# Approximate values from a learned model

formula & symmetry & method & bulk modulus [GPa] \\
\hline
Ti₃Nb₃Fe₂ & R32, rhombohedral & ML-r2SCAN & 140 \\
HfZr₅P₆ & C2/m, monoclinic & ML-r2SCAN & 146 \\
NaHf₂Te₃Pd₅S & R3̄m, rhombohedral & ML-r2SCAN & 55 \\
Ba2Sc3MoS8 & R-3m & ML-r2SCAN & 62 \\